Approximate values: calculated results with some random noise added.

Method: approximate HSE06 hybrid DFT; property: binding energy (positive if they attract) (between neutral defects); structure: the Al$_{Sc}$–Zr$_{Sc}$ pair in cubic Sc$_{2}$O$_{3}$ (Ia$\bar{3}$); value: about -0.2 eV.
Approximate HSE06 hybrid DFT binding energy (positive if they attract) (between neutral defects) for the C$_{Si}$–Sn$_{Si}$ pair in Si: 0.09 eV.
Question: For the B$_{Si}$–Ga$_{Si}$ pair in Si, what is the binding energy (positive if they attract) (between neutral defects) in approximate HSE06 hybrid DFT? Answer: about 0.90 eV.
For the binding energy (positive if they attract) (between neutral defects) for the Si$_{Hf}$–V$_{Hf}$ pair in polar orthorhombic HfO$_{2}$ (Pca2$_{1}$) (remark: the host may rearrange around Si_Hf–v_Hf(0); v_Hf(0) can rearrange into a lower defect; the host may rearrange around v_Hf(0); v_Hf can rearrange into a lower defect), the approximate HSE06 hybrid DFT value is about 1.30 eV.
Approximate HSE06 hybrid DFT predicts the binding energy (positive if they attract) (between neutral defects) for the As$_{Si}$–C$_{Si}$ pair in Si to be about -0.21 eV.
The approximate HSE06 hybrid DFT value of the binding energy (positive if they attract) (between neutral defects) for Si on Ge's site next to interstitial H in α-quartz GeO2 (P3121) is about 0.4 eV.
The predicted binding energy (positive if they attract) (between neutral defects) for the F$_{O}$–V$_{Mg}$ pair in magnesium oxide MgO, using approximate HSE06 hybrid DFT, is about 6.80 eV.
If approximate HSE06 hybrid DFT is used for the N$_{O}$–V$_{O}$ pair in ZrSiO$_{4}$ (I4$_{1}$/amd), the resulting binding energy (positive if they attract) (between neutral defects) is about 0.95 eV.
In approximate HSE06 hybrid DFT, the binding energy (positive if they attract) (between neutral defects) associated with the Al$_{Si}$–C$_{i}$ pair in 4H-SiC (P6$_{3}$mc) is about 2.24 eV.
